The numbers that follow are not calculations or measurements: all are machine-learned estimates of what the specified method would give. Some random noise has been added.

With estimated HSE06, the complex binding energy for neutral defects (positive if bound) for the vacancy–Se complex (V_O–Se_O) in cubic Sc2O3 (Ia-3, No. 206) is 1.81 eV.
At the estimated HSE06 level, the total binding energy (neutral cluster relative to all its separate neutral parts, positive if bound) for the vacancy-centred Zn2NV cluster in diamond-cubic Ge (Fd-3m) is 3.4 eV.
Entry for a complex of substitutional H and substitutional Ta in diamond-cubic Ge: estimated HSE06 association energy (neutral pair from neutral constituents, positive = bound) = 2.6 eV.
Note on interstitial Co next to interstitial Ru in diamond-cubic Ge (Fd-3m): E_b for neutral pair from neutral constituents (positive = bound) with estimated HSE06 is about 1.0 eV.
We consider a nearest-neighbor S_i–Sc_i pair in silicon, for which the estimated HSE06 binding energy (positive if they attract) (between neutral defects) is 1.43 eV.
The estimated HSE06 full dissociation energy (cost of separating the cluster into a vacancy and individual dopants, all neutral) for a vacant site bordered by one Se and one Ge in substitutional positions in Si is about 3.5 eV.
The estimated r2SCAN segregation energy (energy change on moving the dopant from inside the semiconductor to its most stable interface site) for the PtIn2/Si (001) heterointerface hosting a single Nb interstitial (remark: an idealized interface) is -2.3 eV.
System: TiN (001) on PtSi (011) with S impurities at 9.4e14 cm⁻² where the two meet (remark: this method has passed no lab check, and failed one on pairs that react); functional: estimated r2SCAN+rVV10; interfacial work of separation (both surfaces relaxed, impurity retained by the one that binds it more strongly): 1.4 J/m2.
The short answer is that the estimated HSE06 pair binding strength (energy by which the neutral pair lies below its separate neutral constituents) for one Hf atom in place of a host W atom immediately neighbouring Sc substituting for W in 1L WSe2 is 0.7 eV.
In the case of the dopant-decorated vacancy SiSn2V in diamond-cubic Ge (Fd-3m) (remark: all defects neutral), the cumulative binding energy from estimated HSE06 is 1.31 eV.
The entry for a single Nb interstitial at the buried interface of HfO1.22N0.52-covered SiGe (001) (remark: an idealized interface; a learned potential made the glass) records the estimated r2SCAN segregation energy per atom (most stable interface position minus a position inside the semiconductor) as -1.27 eV.
Estimated relaxed work of separation for Sn-terminated Zr2SnC (0001) covered first with O at 0.94 monolayer coverage and then with Al3Sc (111) (remark: this method has passed no lab check, and failed one on pairs that react) (estimated r2SCAN+rVV10): about 0.97 J/m2.
Estimated r2SCAN predicts the interfacial dopant segregation energy for an interface between NbCr2 and Si (111) containing interstitial W (remark: an idealized interface) to be -2.5 eV.
Result for Pt (001) on O-terminated PdCoO2 (0001) with 13.4 atoms of S per square nanometre where the two meet (remark: not checked against measurements), estimated r2SCAN level, relaxed work of separation: about 0.08 J/m2.
Modelling a single Hf interstitial added to the dopant-decorated vacancy InV in silicon-I (remark: all defects neutral) with estimated HSE06, one finds that the incremental interstitial binding energy is 2.77 eV.
